Crystal; Method; Remark; Work of interfacial separation per unit area [J m-2]
CuZn(110)–LaInO3(010) (orthorhombic perovskite type) interface; ML-r2SCAN+rVV10; this method failed a lab check; 2.04
Ir(111) on CaF2(110) (fluorite structure); ML-r2SCAN+rVV10; this method failed a lab check; 0.56
Mo(110) on HfSi2(101) (C49 structure); ML-r2SCAN+rVV10; this method failed a lab check; 4.12
Mg(0001)–TiO2-terminated SrTiO3(001) (cubic perovskite type) interface; ML-r2SCAN+rVV10; this method failed a lab check; 1.32
Ir(111) on TaB(111) (CrB structure); ML-r2SCAN+rVV10; this method failed a lab check; 5.37
Cu3Au(111)–VC(001) (rock salt type) interface; ML-r2SCAN+rVV10; this method failed a lab check; 2.14
Rh(111)–Ta-terminated Ta2N(10−11) (ε-Fe2N type) interface; ML-r2SCAN+rVV10; this method failed a lab check; 5.71
Ce(111) on Li2CO3(001) (zabuyelite structure); ML-r2SCAN+rVV10; this method failed a lab check; 0.62
V(110)–In2O3(0001) (corundum structure) interface; ML-r2SCAN+rVV10; this method failed a lab check; 3.09
Cd(0001)–KBr(110) (rock salt type) interface; ML-r2SCAN+rVV10; this method failed a lab check; 0.31
Al3Sc(111)–La2O3(0001) (A-type sesquioxide type) interface; ML-r2SCAN+rVV10; this method failed a lab check; 1.08
Re(0001)–Ta2Si(101) (CuAl2 type) interface; ML-r2SCAN+rVV10; this method failed a lab check; 5.00